Machine-learning estimates, not calculations

baddeleyite-type HfO2, Ti on Hf's site next to interstitial Cu / ML-HSE06 (remark: shallow levels aren't counted) / transition level above valence band (-2/-3): 5.66 eV